Estimates for ideal, clean interfaces

Ir(111)/NbSi₂(0001) (C40 structure) interface by estimated r2SCAN+rVV10 (remark: this method has passed no lab check, and failed one on pairs that react) => interfacial work of separation 4.84 J m-2
body-centered cubic Na(100) on a cubic LaSe(100) substrate by estimated r2SCAN+rVV10 => interfacial work of separation 0.47 J m-2
ε-Cu₁₅Si₄(110) on a cubic RbBr(110) substrate by estimated r2SCAN+rVV10 (remark: this method failed a lab check: work of separation) => interfacial work of separation 0.62 J m-2
rutile-type IrO₂(100) on a hexagonal ZnO(112̄0) substrate by estimated r2SCAN+rVV10 (remark: this method failed a lab check: work of separation) => interfacial work of separation 1.92 J m-2
chalcopyrite AgInTe₂(001) on a cubic Ge(100) substrate by estimated r2SCAN+rVV10 => interfacial work of separation 1.14 J m-2
rhombohedral Sb(0001) on an orthorhombic Cu₃Sn(100) substrate by estimated r2SCAN+rVV10 => interfacial work of separation 0.8 J m-2
face-centered cubic Au(100) on a monoclinic Ni₃Sn₄(100) substrate by estimated r2SCAN+rVV10 => interfacial work of separation 2.48 J m-2
I41md TaP(103) on P4/mbm Hf3Si2(110) by estimated r2SCAN+rVV10 => interfacial work of separation 3.67 J m-2